Formula; Symmetry; System; Theory; Remark; Result
Na5CuF8; No. 65; -; ML-r²SCAN; -; isotopically pure average lattice thermal conductivity at 300 K (r2SCAN, BTE) 2.22 W m-1 K-1
ML ZrS3 in contact with Cu(100); -; -; ML-r2SCAN+rVV10; -; unrelaxed work of separation W_sep 2.07 J/m2
SbTa on ZrO2; -; -; ML-r²SCAN; "a learned potential made the glass; this method failed a lab check"; effective workfunction Φ_eff 4.52 eV
rutile-type IrO2(100)/hexagonal AlN(0001)A contact, lattice match 2; -; -; ML-r2SCAN+rVV10 with HSE06 band edges; this method failed a lab check; electron barrier height 3.52 eV
ML BiOI in contact with Fe(100); -; -; ML-r2SCAN+rVV10 with HSE06 band edges; this method failed a lab check; electron barrier height -0.70 eV
KRb8Na3Rh12F48; R-3m; -; ML-r²SCAN; -; electron effective mass 10.3 m0
PdGeO4; C2/m; Cl on O's site; ML-HSE; further charges may be stable; E(+/0) - E_VBM 2.14 eV
Cs2HgGe; No. 63; Hg vacancy; ML-HSE; further charges may be stable; E(+/0) - E_VBM 0.29 eV
K5Ca5V3P2O20; No. 63; -; ML-r²SCAN; -; effective mass (holes) 9.6 m0
UCu4Al8; No. 139; -; ML-r²SCAN; -; E_f -0.26 eV per atom
SrZnVF7; No. 14; -; ML-r2SCAN+rVV10; -; estimated Eg 1.08 eV
PtTi3N2; No. 194; (20-23) surface; ML-r²SCAN; -; vacuum work function 3.59 eV